Estimated by a model fitted to DFT

| formula | method | remark | work of separation [J/m2] |
|---|---|---|---|
| cubic Fe(100) with a cubic PdCu<sub>3</sub>(111) overlayer | estimated r2SCAN+rVV10 | - | 3.15 |
| cubic Mg<sub>3</sub>NF<sub>3</sub>(100) with an orthorhombic RuSb<sub>2</sub>(101) overlayer | estimated r2SCAN+rVV10 | - | 0.83 |
| trigonal TiSe<sub>2</sub>(0001) with a cubic V<sub>3</sub>Sn(111) overlayer | estimated r2SCAN+rVV10 | - | 2.06 |
| hexagonal C(0001) with a CsCl-type YbIn(111) overlayer | estimated r2SCAN+rVV10 | - | 0.84 |
| trigonal CaZn<sub>2</sub>P<sub>2</sub>(0001) with a tetragonal MoSi<sub>2</sub>(110) overlayer | estimated r2SCAN+rVV10 | this method failed a lab check: work of separation | 1.56 |
| rhombohedral GeTe(11-20) with a fcc Cu(111) overlayer | estimated r2SCAN+rVV10 | this method failed a lab check: work of separation | 1.56 |
| tetragonal SrCu<sub>2</sub>O<sub>2</sub>(100) with a fcc Co(111) overlayer | estimated r2SCAN+rVV10 | this method failed a lab check: work of separation | 1.4 |
| hexagonal SrAgP(10-10) with a cubic BaZrO<sub>3</sub>(100) overlayer | estimated r2SCAN+rVV10 | - | 0.88 |
| cubic Cs<sub>2</sub>SnCl<sub>6</sub>(100) with a cubic ZrB<sub>12</sub>(100) overlayer | estimated r2SCAN+rVV10 | this method failed a lab check: work of separation | 0.37 |
| monoclinic Ni<sub>3</sub>Sn<sub>4</sub>(001) with an orthorhombic YGe<sub>3</sub>(001) overlayer | estimated r2SCAN+rVV10 | - | 1.76 |
| hexagonal WN(0001) with a tetragonal CrO<sub>2</sub>(100) overlayer | estimated r2SCAN+rVV10 | - | 3.27 |
| monoclinic SrNb<sub>2</sub>O<sub>6</sub>(010) with a cubic ScPt(110) overlayer | estimated r2SCAN+rVV10 | this method failed a lab check: work of separation | 1.53 |
| cubic LaMg(110) with a tetragonal WSi<sub>2</sub>(110) overlayer | estimated r2SCAN+rVV10 | - | 2.77 |
| Ce(111) on a NbN(110) substrate | estimated r2SCAN+rVV10 | this method has passed no lab check, and failed one on pairs that react | 3.59 |
| cubic Li<sub>3</sub>Sb(100) with an antifluorite Ir<sub>2</sub>P(111) overlayer | estimated r2SCAN+rVV10 | this method failed a lab check: work of separation | 2.06 |
| hexagonal Nb<sub>4</sub>AlC<sub>3</sub>(0001) with a rhombohedral PdCoO<sub>2</sub>(01-12) overlayer | estimated r2SCAN+rVV10 | - | 3.86 |
| tetragonal NaMgAs(001) with an orthorhombic CuTe(001) overlayer | estimated r2SCAN+rVV10 | this method failed a lab check: work of separation | 0.35 |
| orthorhombic PdSe<sub>2</sub>(001) with an orthorhombic SrZrO<sub>3</sub>(010) overlayer | estimated r2SCAN+rVV10 | - | 0.68 |
| P-3m1 ZrTe2(0001) on P63/mmc PdTe(10-10) | estimated r2SCAN+rVV10 | - | 0.28 |
| trigonal MgCl<sub>2</sub>(0001) with a monoclinic MoO<sub>2</sub>(010) overlayer | estimated r2SCAN+rVV10 | this method failed a lab check: work of separation | 0.17 |
| Sc(0001) on a HfSi<sub>2</sub>(101) substrate | estimated r2SCAN+rVV10 | this method has passed no lab check, and failed one on pairs that react | 3.18 |
| trigonal Co<sub>2</sub>AlSi<sub>2</sub>(11-20) with a hexagonal Mo<sub>2</sub>GaC(0001) overlayer | estimated r2SCAN+rVV10 | - | 4.67 |
| tetragonal Ba<sub>4</sub>Sb<sub>2</sub>O(001) with an orthorhombic Ti<sub>6</sub>Ge<sub>5</sub>(010) overlayer | estimated r2SCAN+rVV10 | this method failed a lab check: work of separation | 0.91 |
| cubic TmAu(111) with a tetragonal CoGa<sub>3</sub>(111) overlayer | estimated r2SCAN+rVV10 | - | 2.73 |